# Machine-learning estimates for real and hypothetical materials

* Ti$_3$WN$_6$ [Cmc2$_1$], (130) face, from the bulk band edges: ML-HSE06 ionization potential 6.2 eV
* La$_5$ZrNbO$_{12}$ [P1]: ML-r2SCAN estimated band gap 3.7 eV